{"compound": "O-terminated diamond(111) contacted by Ti5Ge3", "method": "ML-r²SCAN with HSE06 band edges", "remark": "this method failed a lab check", "n-type Schottky barrier height [eV]": 3.31}
{"compound": "TiN on Si(001), with segregated Au", "method": "ML-r²SCAN with HSE06 band edges", "remark": "this method failed a lab check", "n-type Schottky barrier height [eV]": 0.61}